Approximate values from a learned model (not calculations):

Crystal  Symmetry  System  Theory  Remark  E(-/0) - E<sub>VBM</sub> [eV]
Mg<sub>4</sub>Se<sub>3</sub>S  #31  point defect N<sub>Se</sub>  ML-r²SCAN+rVV10 with HSE06 band edges  further charges may be stable  0.92